## Ca5Y5Mg3Sn2 (P4/nmm)
ML-GGA-PBEsol results
bulk modulus: 36.4 GPa